Learned estimates of DFT results:

| formula | space group | system | theory | result |
|---|---|---|---|---|
| Sc2AgGe2 | P4/mbm, #127 | (110) surface | ML-r²SCAN | workfunction 3.87 eV |
| amorphous La48Si42Al10 oxide | - | - | an ML model of a learned potential | mass density 4.53 g/cc |